Estimates, from a fitted model

Columns: ML-estimated band gap [eV]; ML-estimated mean atomic volume [Å³]
Ni$_{0.05}$Pb$_{0.95}$S (Fm-3m, cubic) | 0.49 25.7
LaCsS$_3$ | 2.72 30.5
K$_6$AgPt$_3$Br$_{19}$ | 1.59 30.8
Te$_{0.2}$Se$_{0.8}$ | 1.44 27.8
Ni$_3$Sb$_7$O$_{19}$ | 2.65 11.16
LiFe2BiO5 | 1.83 11.95
Rb$_3$CsP$_2$O$_7$ | 6.32 18.84
Mg$_3$Bi$_{0.23}$Sb$_{1.77}$ | 0.55 26.4